ML-r²SCAN predicts that the (100) surface plane of orthorhombic Mg2Au in Pmm2 has an E_vac − EF of 3.65 eV.
ML-r2SCAN+rVV10 predicts that the (001) surface of KScSiS4 in P21 has a surface energy σ of 0.25 J/m^2.
ML-r2SCAN+rVV10 predicts that the (0001) surface of KCu3O2 in R-3m has a valence band maximum below the vacuum level of 2.39 eV.
ML-r2SCAN+rVV10 predicts that cubic Cs2PtH6 in Fm-3m has a hole effective mass of 4.6 m_e.